crystal, space group, method, VBM depth below vacuum [eV]
Ruddlesden-Popper Zr2Ba3S7(001) slab, "I4/mmm, tetragonal", ML-r2SCAN meta-GGA, 4.5